Estimates for ideal, clean interfaces

formula; method; remark; work of separation [J/m²]
Fd-3m LaRh2(100) on P63/mmc La(0001); estimated r²SCAN+rVV10; -; 3.1
SrTe(100) [Fm-3m] grown on PbSe(110) [Fm-3m]; estimated r²SCAN+rVV10; -; 0.5
Imm2 Cu2GeTe3(101) on I4/mcm RbN3(100); estimated r²SCAN+rVV10; this method failed a lab check: work of separation; 0.4
SrCaSn(100) [Pnma] grown on HgI2(001) [P42/nmc]; estimated r²SCAN+rVV10; -; 1.4